Machine-learning estimates for real and hypothetical materials:

At the ML-r²SCAN+rVV10 with HSE06 band edges level, In substituting for Cd (InCd) in ordered Cd0.8Zn0.2S [#82] (remark: further charges may be stable) shows an E(+/0) - E_VBM of 2.27 eV.
At the ML-r²SCAN level, the ReO3/GaN(0001) interface shows a specific interface energy γi of -1.04 J/m².
At the ML-r²SCAN+rVV10 with HSE06 band edges level, P63mc GaN(0001)A on C2/m AlWO4(20-1) shows a valence band offset ΔEv (positive if lower in AlWO4) of -0.31 eV.
According to ML-r²SCAN+rVV10, K4Y3ThS8 [R-3m] has a predicted Eg of 0.00 eV.
According to ML-r²SCAN+rVV10, the (201) surface plane of NaPbI3 [#11] has a surface energy per unit area of 0.20 J/m².
According to ML-r²SCAN+rVV10 with HSE06 band edges, a film of V(110) on NaTaO3(010) has an n-type SBH of 0.06 eV.
At the ML-r²SCAN+U and PBEsol+U level, Co2VO5 [#9] shows a static dielectric constant κ of 21.1.
According to ML-r²SCAN, amorphous N52W22Mo18B8 (remark: a learned potential made the glass) has a ΔE_form of -0.34 eV/atom.